Estimates for ideal, clean interfaces

* BN(110) (F-43m)/BeS(110) (F-43m) interface: surrogate r2SCAN+rVV10 W_sep 1.19 J m⁻²
* Cu2GeTe3(010) (Imm2)/Bi2O2Se(103) (I4/mmm) interface: surrogate r2SCAN+rVV10 (remark: this method failed a lab check: work of separation) W_sep 0.49 J m⁻²
* MoC(10-10) (P-6m2)/Ag2SO4(011) (Fddd) interface: surrogate r2SCAN+rVV10 (remark: this method failed a lab check: work of separation) W_sep 1.44 J m⁻²
* Mg(10-11) (P63/mmc)/LaCuOSe(101) (P4/nmm) interface: surrogate r2SCAN+rVV10 (remark: this method failed a lab check: work of separation) W_sep 1.05 J m⁻²
* Sb2Te(0001) (P-3m1)/PdTe(10-10) (P63/mmc) interface: surrogate r2SCAN+rVV10 W_sep 0.37 J m⁻²
* Li(100) (Im-3m)/Sm2O2Te(102) (I4/mmm) interface: surrogate r2SCAN+rVV10 (remark: this method failed a lab check: work of separation) W_sep 1.17 J m⁻²
* HoS(100) (Fm-3m)/BaO(100) (Fm-3m) interface: surrogate r2SCAN+rVV10 (remark: this method failed a lab check: work of separation) W_sep 1.43 J m⁻²
* ScAl3(110) (Pm-3m)/NbN(100) (Fm-3m) interface: surrogate r2SCAN+rVV10 W_sep 1.92 J m⁻²
* Pm-3m HfRu(100) on R-3m KBiS2(11-20): surrogate r2SCAN+rVV10 (remark: this method failed a lab check: work of separation) W_sep 2.45 J m⁻²
* Mo3Si(110) (Pm-3n)/PdHg(101) (P4/mmm) interface: surrogate r2SCAN+rVV10 W_sep 3.06 J m⁻²
* R-3m SrSn2As2(0001) on Pm-3m YB6(111): surrogate r2SCAN+rVV10 W_sep 0.56 J m⁻²
* Fm-3m LaS(100) on R-3m HgIn(11-20): surrogate r2SCAN+rVV10 W_sep 1.29 J m⁻²
* Cr3C(010) (Pnma)/Ru(0001) (P63/mmc) interface: surrogate r2SCAN+rVV10 W_sep 6.27 J m⁻²
* Sc2C(0001) (P-3m1)/Al(100) (Fm-3m) interface: surrogate r2SCAN+rVV10 W_sep 2.87 J m⁻²
* Fe3Al(111) (Fm-3m)/BAs(111)B (F-43m) interface: surrogate r2SCAN+rVV10 (remark: this method failed a lab check: work of separation) W_sep 3.31 J m⁻²
* Fe2B(211) (I4/mcm)/PbTiO3(100) (P4mm) interface: surrogate r2SCAN+rVV10 (remark: this method failed a lab check: work of separation) W_sep 1.68 J m⁻²
* MgO(100) (Fm-3m)/BiGaO3(001) (Pcca) interface: surrogate r2SCAN+rVV10 W_sep 0.55 J m⁻²
* La(0001) (P63/mmc)/Ir(100) (Fm-3m) interface: surrogate r2SCAN+rVV10 W_sep 4.77 J m⁻²
* Mo(100) (Im-3m)/PtCoO2(0001) (R-3m) interface: surrogate r2SCAN+rVV10 W_sep 6.35 J m⁻²
* I41md TaAs(103) on Im-3m Nb(110): surrogate r2SCAN+rVV10 W_sep 3.71 J m⁻²
* I-4 Zr3Te(110) on Pnma NdGaO3(001): surrogate r2SCAN+rVV10 (remark: this method failed a lab check: work of separation) W_sep 3.09 J m⁻²
* SnO2(100) (P42/mnm)/BaTiO3(11-20) (R3m) interface: surrogate r2SCAN+rVV10 W_sep 1.75 J m⁻²
* W5Si3(101) (I4/mcm)/CdP2(010) (Pna21) interface: surrogate r2SCAN+rVV10 (remark: this method failed a lab check: work of separation) W_sep 1.8 J m⁻²
* ScPt(110) (Pm-3m)/CoSi2(110) (Fm-3m) interface: surrogate r2SCAN+rVV10 W_sep 2.99 J m⁻²